Approximate values from a learned model for materials that may not exist:

compound & space group & case & method & remark & result \\
\hline
CuLa$_2$Sn$_3$Zn$_4$ & P$\bar{4}$m2, No. 115 & - & ML-r2SCAN & - & free-carrier plasma frequency 3.12 eV \\
Ni3In2 & P-3m1 & (0001) surface & ML-LDA & - & E$_{surf}$ 1.25 J m⁻² \\
CuInS$_4$Ti & Imma, No. 74 & - & ML-r2SCAN & - & predicted band gap 0.07 eV \\
melt-quenched amorphous Y-Hf-Al-O-N (cation ratio Y:Hf:Al = 51:40:9, N/(N+O) = 0.5) & - & - & ML-r2SCAN+rVV10 & a learned potential made the glass & energy of formation ΔE$_f$ -2.68 eV per atom \\
MoSe$_2$ monolayer supported on Pt (100) & - & - & ML-r2SCAN+rVV10 with HSE06 band edges & this method failed a lab check & Schottky barrier height for electrons 0.99 eV \\
Au$_7$BiCa$_2$ & P$\bar{4}$m2, No. 115 & - & ML-HSE06 & - & predicted band gap 0.00 eV \\
I-4 ZnIn2Se4(100) on I-42m Ag2BaGeS4(001) & - & - & ML-r2SCAN+rVV10 & this method failed a lab check & W$_{sep}$ 0.40 J m⁻² \\
CoPd$_2$ReY$_2$ & C2/m, No. 12 & - & ML-r2SCAN & - & compression modulus 129 GPa \\
Nb$_4$RhTe$_8$ & F$\bar{4}$3m, No. 216 & - & ML-HSE06 & - & predicted band gap 0.00 eV \\
GaP (110) [F$\bar{4}$3m]/C (110) [Fd$\bar{3}$m] junction & - & - & ML-r2SCAN+rVV10 with HSE06 band edges & - & hole barrier from GaP into C -0.04 eV \\
interface between PtCoO$_2$ and ZnTe (110) & - & - & ML-r2SCAN & - & γ$_{int}$ -1.12 J m⁻² \\
O$_8$S$_2$TlY & P$\bar{3}$m1, No. 164 & - & ML-r2SCAN & - & hole effective mass 5.7 m0 \\
Ag3InCO5 & Cc & - & ML-r2SCAN & - & formation energy per atom -0.97 eV per atom \\
amorphous Mg41Al31Si28 oxide & - & - & an ML model of a learned potential & - & mass density ρ$_m$ 2.72 g/cc \\
Bi$_4$P$_2$Rb$_6$S$_9$Te$_3$ & C2/c, No. 15 & point defect Vac$_\text{S}$ (q = 0), S-rich conditions & ML-r2SCAN+rVV10 & - & defect formation enthalpy ΔH$_f$ 1.65 eV \\
BBO & Pbcn, No. 60 & - & ML-GW (G₀W₀@r2SCAN) & - & predicted band gap 8.02 eV \\
BeBi$_6$Ga$_6$O$_{21}$Zn$_2$ & P$\bar{1}$, No. 2 & - & ML-HSE06 & - & predicted band gap 3.94 eV \\
heptascandium decachloride & C2/m, No. 12 & - & ML-r2SCANh & without LO-TO splitting & top zone-centre optical mode 341 cm-1 \\
SrZr0.5Sn0.5O3/PbSnO3 on SrHf0.5Ti0.5O3(001) & - & - & an ML model of a dielectric-dependent hybrid with spin–orbit coupling & this method failed a lab check & hole barrier from SrZr$_{0.5}$Sn$_{0.5}$O$_3$ into PbSnO$_3$ -1.21 eV \\
BaTiO$_3$ (100) [P4mm]/BaTiO$_3$ (100) [Amm2] junction & - & - & ML-r2SCAN+rVV10 with HSE06 band edges & - & hole barrier from the film into the substrate 0.20 eV \\
In$_{0.125}$Al$_{0.125}$Ga$_{0.75}$As/AlAsP (62.5% P) heterojunction grown on InP(001) & - & - & ML-HSE06 with spin–orbit coupling & this method failed a lab check & electron barrier from In$_{0.125}$Al$_{0.125}$Ga$_{0.75}$As into AlAs$_{0.375}$P$_{0.625}$ 0.11 eV \\
copper vanadium telluride & P$\bar{4}$3m, No. 215 & point defect Mo$_\text{V}$ & ML-r2SCAN+rVV10 with HSE06 band edges & further charges may be stable & transition level ε(+1/0) measured from the VBM 0.73 eV \\
C$_{15}$H$_{15}$FO$_2$ & P$\bar{1}$, No. 2 & - & ML-HSE06 & - & predicted band gap 4.06 eV \\
Ni$_3$Sb$_2$Te$_2$ & P$\bar{3}$m1, No. 164 & - & ML-HSE06 & - & predicted band gap 0.00 eV \\